Estimates, from a fitted model

For each compound: ML-estimated highest zone-centre phonon frequency [cm⁻¹]; ML-estimated energy of formation [eV atom⁻¹]; ML-estimated Vickers hardness H_V [HV]; ML-estimated bulk modulus [GPa]
Y1.12Tb0.001V0.879S4: 460 -1.50 292 51
Zr₀.₉₅Hf₀.₀₅S₂ (zirconium hafnium sulfide): 337 -1.77 256 37.8
Yb₃B₂ (ytterbium boride): 445 -0.36 307 59
Zn0.42Sn0.58Cu2GeSe4: 268 -0.38 264 56
CsGdO2: 431 -2.91 363 76
Cs₈Sr₂Re₃F₂₄ (cesium strontium rhenium fluoride): 568 -2.99 195 30.1
AgH₂C₂Sb₃ [P1̄, no. 2]: 2046 0.35 227 23.4
Co₀.₅Mn₀.₅Sb₃Te₀.₀₀₄ [Im3̄, no. 204]: 238 -0.11 386 69